Estimates, from a fitted model

# ML-estimated band gap [electronvolts]; ML-estimated polycrystalline bulk modulus [GPa]; ML-estimated modulus of elasticity [GPa]; ML-estimated energy of formation [eV/atom]
NaAlTe1.8Mo0.2O6: 3.87, 51, 79, -1.94
La3CuSiSe7 (space group P63): 2.13, 59, 76, -1.65
CuBSe2: 3.01, 99, 120, -0.25
Cs2SnBr0.17Cl5.83: 4.49, 10.1, 13, -1.79
AlSe2S: 1.84, 20.5, 32, -0.74
SnLa2ClN3: 2.04, 93, 110, -1.40
Hg0.4Mn0.6Ga2Se4: 2.11, 42.0, 54, -0.72
NiEu2I6: 2.11, 18.2, 22, -1.35
VGdBa2O6: 3.08, 104, 120, -3.24
CuIn0.9Zn0.1Te2: 1.03, 42.6, 52, -0.33
VCa2O4: 0.66, 145, 200, -3.08
DyTi0.96Ge0.04O3: 1.24, 169, 190, -3.57
Ba2Sb2Se3O2: 1.74, 35.5, 49, -1.65
C1.5Si1.5N4: 5.48, 74, 90, -0.47
CaSbNO2: 2.77, 58, 80, -1.70
TeCl3.7F0.3 (space group C2/c): 3.32, 11.2, 16, -0.75
BaLa2O6: 4.29, 95, 110, -2.87
scandium(III) hydride: 2.38, 89, 140, -0.52
Ba2DyTaO6: 4.41, 155, 210, -3.49
TlSbPbSe3: 0.47, 36.0, 45, -0.37
ZnYb2Te4: 0.93, 40.8, 43, -1.20
SnSe1.85Te0.15: 1.06, 33.2, 45, -0.40
ZnMg2N2: 2.06, 108, 160, -0.64
InKI4 (space group R3c): 2.80, 9.5, 12, -0.96